Estimates for ideal, clean interfaces

orthorhombic Pd3S (001)/zinc-blende AlSb (100) interface | estimated r²SCAN+rVV10 (remark: this method failed a lab check: work of separation) | ideal work of separation (W_sep) 2.47 J m-2
tetragonal NbP (001)/cubic CeO2 (111) interface | estimated r²SCAN+rVV10 (remark: this method failed a lab check: work of separation) | ideal work of separation (W_sep) 3.07 J m-2
fluorite-type NiSi2 (111)/WC-type MoP (10-11) interface | estimated r²SCAN+rVV10 | ideal work of separation (W_sep) 2.77 J m-2
hexagonal LaGa2 (10-12)/bcc Mo (100) interface | estimated r²SCAN+rVV10 | ideal work of separation (W_sep) 3.78 J m-2
β-W (100)/cubic PrN (100) interface | estimated r²SCAN+rVV10 (remark: this method failed a lab check: work of separation) | ideal work of separation (W_sep) 3.38 J m-2
Cd (0001)/Bi2O3 (010) | estimated r²SCAN+rVV10 (remark: this method failed a lab check: a work of adhesion's change between two substrates) | separation work 0.47 J m-2
hexagonal NbAu2 (11-20)/cubic RhSi (110) interface | estimated r²SCAN+rVV10 | ideal work of separation (W_sep) 3.42 J m-2
Fm-3m ErSb(100) on F-43m BeS(100) | estimated r²SCAN+rVV10 (remark: this method failed a lab check: work of separation) | ideal work of separation (W_sep) 0.93 J m-2
Pt3Sn(111) on SrO(110) (rock salt structure) | estimated r²SCAN+rVV10 (remark: this method failed a lab check: a work of adhesion's change between two substrates) | separation work 1.61 J m-2
B27-TiB (101)/orthorhombic Sn2S3 (001) interface | estimated r²SCAN+rVV10 (remark: this method failed a lab check: work of separation) | ideal work of separation (W_sep) 3.67 J m-2
rhombohedral LaCuO3 (11-20)/monoclinic Ga2Se3 (010) interface | estimated r²SCAN+rVV10 (remark: this method failed a lab check: work of separation) | ideal work of separation (W_sep) 1.15 J m-2
fcc Cu (111)/CrB-type TaB (001) interface | estimated r²SCAN+rVV10 | ideal work of separation (W_sep) 3.79 J m-2
tetragonal SnO (001)/hexagonal CaP (10-10) interface | estimated r²SCAN+rVV10 | ideal work of separation (W_sep) 0.58 J m-2
cubic KMgF3 (100)/orthorhombic Bi2TeO5 (100) interface | estimated r²SCAN+rVV10 | ideal work of separation (W_sep) 0.73 J m-2
I4/mcm Mo2B(001) on R-3 BiI3(0001) | estimated r²SCAN+rVV10 (remark: this method failed a lab check: work of separation) | ideal work of separation (W_sep) 1.43 J m-2
P-4m2 CdZnTe2(112) [zincblende (110)] on R-3m NaRhO2(10-14) | estimated r²SCAN+rVV10 | ideal work of separation (W_sep) 0.98 J m-2